Surrogate-model predictions

hexagonal Pd2Si(10-10) on orthorhombic ZrSi(001) was studied in surrogate r2SCAN+rVV10, where its work of separation equals 3.19 J/m². Pm-3m Cu3Au(100) on P4/nmm ThOTe(001) was studied in surrogate r2SCAN+rVV10 (remark: this method failed a lab check: work of separation), where its work of separation equals 1.11 J/m².